Learned estimates of DFT results

Be2BiLa3Rb4S10 (Fdd2); ML-r²SCAN+rVV10 shifted to the HSE06 gap; refractive index at 589 nm for light polarized along c 2.4
CoH2O4Rh (R3m); ML-r²SCAN+rVV10; μ_0M_s 0.01 T